Machine-learning estimates, not calculations

compound & case & theory & remark & CBM-referenced depth of ε(+2/+1) [eV] \\
\hline
α-quartz SiO2 & nearest-neighbor pair of an extra, interstitial C atom and I at an O site & estimated HSE06 & shallow levels aren't counted & 5.83 \\